About these data: all values are estimated by a machine-learned model of the named method and are neither calculated nor measured. Some random noise has been added.

Note that the ML-predicted DFT-r2SCAN dopant segregation energy for interstitial Cl at the interface between NiSi2 and Ge(110) (remark: an idealized interface) is -1.2 eV.
Within ML-predicted r2SCAN+rVV10, the film-substrate work of separation (including relaxation, with the impurity remaining on the surface where it is more stable) for the In(101)/C-terminated W2C(110) (ζ-Fe2N type) boundary decorated with 3.8e14 atoms/cm² of Cl (remark: this method has passed no lab check, and failed one on pairs that react) comes to 0.95 J/m².
With ML-predicted DFT-HSE06, the neutral-interstitial binding energy for diamond cubic Si (Fd-3m) containing F at an interstitial site attached to the Se2V cluster is 2.85 eV.
The ML-predicted DFT-HSE06 result for the complex binding energy (neutral pair from neutral constituents, energy cost of separating the pair) of calcium replacing germanium paired with a niobium interstitial (Ca_Ge–Nbᵢ) in zinc blende SiGe (an ordered alloy) is about 2.1 eV.
The ML-predicted DFT-r2SCAN functional places the interfacial segregation energy for an interstitial Ni atom located at the SiGe(001)/Rh2Ge boundary (remark: an idealized interface) at -1.4 eV.
For the Sn(100)/B-terminated ScB2(11-21) (aluminium diboride type) stack with 12.4 atoms of Zr per square nanometre between the layers (remark: this method has passed no lab check, and failed one on pairs that react), the relaxed separation work at the ML-predicted r2SCAN+rVV10 level of theory is 2.86 J/m².
Within the ML-predicted r2SCAN+rVV10 approximation, the relaxed work of separation for Rh(111) bonded to MgO(110) (rock salt type) with 4.8e14 Si atoms per square centimetre in between (remark: this method failed a lab check: a work of adhesion's change between two substrates) takes the value 3.01 J/m².
Note that the ML-predicted DFT-HSE06 defect-defect binding energy for the nearest-neighbour pair of one vanadium atom in place of a host Mo atom and a single Cu adatom in MoS2 monolayer (remark: all defects neutral) is 1.67 eV.
ML-predicted DFT-HSE06 puts the binding energy (positive if they attract) (between neutral defects) for the Cr–Nb complex (Cr(Si)–Nb(Ge)) in zinc-blende Si0.5Ge0.5 (F-43m, alloy with ordered site occupancy) at 2.27 eV.
The ML-predicted DFT-r2SCAN dopant segregation energy for the Sr5Si3/SiGe(001) heterointerface hosting the N_Si substitutional defect (remark: an idealized interface) is -3.3 eV.
Checked the ML-predicted DFT-HSE06 binding energy E_b for neutral defects (isolated defects minus complex) for the Be-C pair (Be_Al–C_As) in AlAs (aluminium arsenide) and got -0.2 eV.
Method: ML-predicted r2SCAN+rVV10; property: relaxed film-substrate work of separation; structure: the Cu(111)/CaO(001) (rock salt type) boundary decorated with 8.8e14 atoms/cm² of N (remark: this method failed a lab check: a work of adhesion's change between two substrates); value: 0.35 J/m².
Note that the ML-predicted DFT-r2SCAN segregation energy per atom (most stable interface position minus a position inside the semiconductor) for Cu on Ge(110) with substitutional Be on the Ge site at the interface (remark: an idealized interface) is about -0.2 eV.
The ML-predicted DFT-HSE06 number for the binding energy of the complex for neutral defects (positive = bound) of interstitial N next to interstitial vanadium in CuAu-I ordered InGaAs2 (P-4m2, an ordered alloy) is about 3.1 eV.
The value we adopt for the ML-predicted DFT-HSE06 binding energy Eb (> 0 is attractive) for neutral pair from neutral constituents of a nearest-neighbor Coᵢ–Pdᵢ pair in tetragonal tin monoxide is 1.6 eV.
Our ML-predicted DFT-HSE06 estimate of the binding energy (separated minus paired, all defects neutral) for WS2 monolayer with an added Cr atom on top of the layer sitting right next to H occupying one S site is 2.7 eV.
